These calculated values have been blurred a little, so none is exact

crystal & symmetry & case & method & result \\
\hline
4H-SiC & P63mc & Al_Si-Ge_Si pair & approximate HSE06 & complex binding energy for total charge -1 -0.23 eV \\
HfO2 & Pca21 & Al_Hf-Si_Hf pair & approximate HSE06 & binding energy associated with Al_Hf(0) + Si_Hf(0) → Al_Hf–Si_Hf(0) 0.46 eV \\